However they are worded, all statements below give machine-learned estimates of the named method's results, not calculations or measurements. Some random noise has been added.

[ML-HSE06] The complex binding energy (neutral pair from neutral constituents, positive if bound) for a vacancy of W next to Pd on W's site in 2H-WS2 (P63/mmc) is 0.07 eV.
As for gallium on a host lattice site at the VGe<sub>2</sub>/Si(111) interface (remark: an idealized interface), the interface segregation energy (referenced to the dopant inside the semiconductor, negative if the best interface site attracts it) with ML-r2SCAN comes out at -1.04 eV.
ML-r2SCAN+rVV10 relaxed work of separation (cost per unit area of detaching the film, with the impurity on the more favourable face) for Tl(0001)/C40-type TaSi<sub>2</sub>(10-11) with 6.8e14 silicon atoms per square centimetre between film and substrate (remark: this method has passed no lab check, and failed one on pairs that react): 1.3 J/m2.
Note that the ML-r2SCAN dopant segregation energy (positive if the dopant prefers the semiconductor interior to every interface site) for the Ru_i defect in the interfacial region of NiSi/Ge(001) (remark: an idealized interface) is -2.77 eV.
Our ML-r2SCAN estimate of the segregation energy per atom (most stable interface position minus a position inside the semiconductor) for an interstitial hafnium atom at the Si(111) face beneath a layer of YGe (CrB type) (remark: an idealized interface) is about -1.48 eV.
ML-r2SCAN+rVV10 work of separation (relaxed, with the impurity staying on whichever surface gives the lower energy) for an overlayer of Cu(001) on TaN(001) (rock salt type) with 12.5 atoms/nm² of fluorine at the buried interface (remark: this method has passed no lab check, and failed one on pairs that react): 1.0 J/m2.
We consider one arsenic atom in place of a host Si atom at the buried interface of Ti (hcp)-covered Si(001) (remark: an idealized interface), for which the ML-r2SCAN energy of segregation (dopant at the optimal interface site minus dopant in the semiconductor) is -0.8 eV.
For the complex formed when the Pt_i defect joins the dopant-decorated vacancy Mg2V in α-germanium (remark: all defects neutral), the interstitial-to-cluster binding energy expected from ML-HSE06 is 2.1 eV.
The table lists the ML-HSE06 E$_{bind}$ for neutral pair from neutral constituents (energy cost of separating the pair) for a vacancy of Zn next to interstitial Fe in ZnTe (F-43m) as 3.9 eV.
Next is a layer of CuPd(110) on a substrate of zircon-type YVO<sub>4</sub>(100) with a sheet density of 7.9e14 fluorine atoms per cm² sandwiched between them (remark: not checked against measurements), where ML-r2SCAN puts the work of adhesion (energy per area to part the interface into relaxed surfaces, leaving the impurity where the energy is lower) at 0.5 J/m2.
The ML-HSE06 pairing energy for neutral pair from neutral constituents (positive means attraction) for H on O's site next to interstitial H in hexagonal La2O3 (P-3m1) is 2.9 eV.
